Machine-learning estimates, not calculations

| crystal | system | method | fixed-charge binding energy (q = -1) [eV] |
|---|---|---|---|
| monoclinic HfO2 | Ni interstitial beside a N atom occupying an O site | ML-predicted HSE06 | 0.4 |